None of the values below was calculated or measured; each is a machine-learned estimate of what the named method would yield. Some random noise has been added.

In ML-HSE06, the neutral-interstitial binding energy associated with interstitial Ru held at a dopant-vacancy complex of composition Ge2V in Si (Fd-3m) is about 3.9 eV.
In ML-HSE06, the pair binding energy (neutral charge states, negative if unbound) associated with the 1NN complex of the Cl_Si substitutional defect with an extra Pt atom between lattice sites in Si (Fd-3m) is 2.3 eV.
Going by ML-HSE06, the defect-pair binding energy (all species neutral, positive for attraction) for an extra Co atom between lattice sites directly beside an interstitial Pt atom in SiGe, ordered as zinc blende (the real alloy is random) should be about 0.8 eV.
This section concerns one Ni atom in an interstitial position adjacent to Hf at an interstitial site in silicon, whose complex binding energy (sum of the two neutral formation energies minus that of the neutral pair) in ML-HSE06 is 0.9 eV.
Evaluating the pair binding energy for the 1NN complex of B at an interstitial site with a substitutional Nb atom in germanium (remark: all defects neutral) with ML-HSE06 gives 1.9 eV.
The ML-HSE06 data give the interstitial binding energy (relative to the existing neutral cluster and a distant neutral interstitial, positive if bound) for an extra Ru atom between lattice sites added to a vacant site bordered by four Te in substitutional positions in germanium as about 1.4 eV.
